ML estimates for real and hypothetical materials

ML-r2SCAN meta-GGA gives a Cr3Ga/Cd2SeTe(001) Schottky contact an interface energy E_int of 1.5 J m⁻². ML-r2SCAN meta-GGA predicts that Nb3Ir on Cd2SeTe(110) has an interface energy E_int of 1.1 J m⁻². ML-r2SCAN meta-GGA gives Hf5Si3 on AlN(000-1) an interface energy E_int of 2.2 J m⁻². ML-r2SCAN meta-GGA predicts that a Hf/AlSb(110) Schottky contact has an interface energy E_int of 0.3 J m⁻².